Estimates, from a fitted model

# ML-estimated enthalpy of formation [eV atom⁻¹]; ML-estimated rigidity [GPa]; ML-estimated room-temperature thermal conductivity [W/(cm K)]; ML-estimated melting temperature [K]; ML-estimated highest phonon frequency [cm⁻¹]
AgC<sub>0.9</sub>N<sub>0.1</sub>O<sub>2</sub> (#14) | -0.88 12.5 0.0094 700 1800
Cd<sub>2</sub>Ni | -0.06 30.0 0.72 890 200
Ba<sub>3</sub>Al<sub>2</sub>N<sub>4</sub> (#52) | -1.14 37.0 0.0191 1600 720
LaFeS<sub>3</sub> | -1.56 32.2 0.0158 1500 360
CsHoBH<sub>7</sub> | -0.44 13.9 0.0146 970 2400
Te<sub>8</sub>O | -0.15 15.4 0.0121 650 340
I<sub>2</sub>O<sub>7</sub> | -0.14 23.7 0.056 460 910
NBr (#225) | 0.25 4.38 0.0210 240 950
AlPd2Rh | -0.58 67 0.51 1800 270
K<sub>9</sub>Li<sub>5</sub>W<sub>6</sub>O<sub>25</sub> | -2.34 16.5 0.0142 1000 960
InO | -1.59 28.6 0.212 1600 500
Cs<sub>2</sub>CoO<sub>2</sub> | -1.39 10.5 0.0110 1100 600
Eu<sub>2</sub>Mn<sub>2</sub>O<sub>7</sub> | -2.69 94 0.0405 1900 660
Al<sub>5</sub>Si<sub>3</sub> | -0.03 38.5 0.465 940 380
BON | -1.22 24.2 0.170 630 2000
Fm-3m Cs2ReBr6 | -1.28 6.5 0.0057 910 230
C2/m CoSiSe3 | -0.49 19.9 0.0403 1100 530
Cs<sub>3</sub>Sn<sub>2</sub>BiF<sub>10</sub> | -2.65 12.4 0.0075 850 520
KClO2F2 | -1.07 6.5 0.0086 380 920
Ag<sub>8</sub>SiSe<sub>6</sub> | -0.23 12.5 0.00247 1100 390
SrFeH4 | -0.39 32.1 0.0302 1000 1700
Mg<sub>3</sub>Al<sub>2</sub>(SiSe<sub>4</sub>)<sub>3</sub> | -1.01 20.6 0.0113 1200 480
Sr<sub>3</sub>KNbO<sub>6</sub> | -3.00 46.8 0.0128 2100 750
SeF<sub>2</sub> | -1.39 8.8 0.0159 380 590
CoGeTe<sub>2</sub>O<sub>7</sub> | -1.35 33.8 0.0201 1100 810
TiBr<sub>4</sub>O<sub>12</sub> | -0.43 18.4 0.0166 560 890
V<sub>2</sub>Bi<sub>5</sub> (#127) | -0.02 22.4 0.0299 900 200
LaSi<sub>4</sub> | -0.36 47.2 0.204 1400 460
Na2GeSe3 | -0.88 9.8 0.0098 830 310
Co<sub>0.3</sub>Ti<sub>2.7</sub>Ni<sub>1.29</sub> | -0.32 57 0.0319 1500 320
NaIn<sub>0.3</sub>Hg<sub>1.7</sub> | -0.24 12.0 0.195 620 170
SrMg<sub>3</sub>(PbO<sub>3</sub>)<sub>4</sub> | -1.83 67 0.0267 1500 640